Surrogate-model predictions

estimated r²SCAN+rVV10 gives orthorhombic Ga(111) on top of hexagonal LaGa₂(0001) a work of separation of 2.62 J/m2.
estimated r²SCAN+rVV10 gives cubic ScSb(100) on top of trigonal PdTe₂(0001) a work of separation of 0.62 J/m2.